Surrogate-model predictions

When P6₃/mmc Ti₂GaN (0001) covered by C2/m TiO (201) is calculated with estimated r2SCAN+rVV10, the separation work is 3.09 J/m².
When P4/mbm V₃B₂ (110) covered by P6̄m2 LiPd (101̄1) is calculated with estimated r2SCAN+rVV10, the separation work is 3.28 J/m².